Estimated by a model fitted to DFT

{"compound": "ZnTe", "space_group": "F-43m", "system": "Mn migration by the interstitial mechanism, zinc-blende, charge +2", "method": "ML-HSE06", "migration barrier [eV]": 0.72}
{"compound": "silicon", "system": "Mn_Si + V_Si complex carrying total charge 0", "method": "ML-estimated HSE06", "migration barrier [eV]": 1.45}